ML estimates for known or invented materials.

[ML-r²SCAN with HSE06 band edges] TaPd3 on top of Si (111) (remark: this method failed a lab check): Ec − EF at the interface = 0.6 eV
[ML-DFT (r2SCAN)] Dy6Mn23 (space group Fm-3m, No. 225): shear modulus μ = 60 GPa